Estimated by a model fitted to DFT

crystal  space group  system  theory  result
monoclinic HfO2  -  Zr substituting for Hf paired with an extra, interstitial Ni atom  ML-predicted HSE06  energy released by the reaction Zr_Hf(0) + Ni_i(0) → Zr_Hf–Ni_i(0) 0.11 eV
monoclinic ZrO2  P21/c  Ga on Zr's site next to interstitial Li  ML-estimated HSE06  pair binding energy at total charge +1 0.62 eV
4H-SiC  -  Ge on Si's site next to Pt on C's site  surrogate HSE06  binding energy (attraction positive) for Ge_Si(0) + Pt_C(+2) → Ge_Si–Pt_C(+2) 0.23 eV
α-quartz SiO2  -  vacancy of Si next to interstitial Fe  ML-predicted HSE06  binding energy of the +1 complex 3.98 eV
diamond-cubic Ge  Fd-3m  Mg_Ge-Te_Ge complex  ML-predicted HSE06  charge-conserving binding energy for Mg_Ge(-2) + Te_Ge(+2) → Mg_Ge–Te_Ge(0) 1.54 eV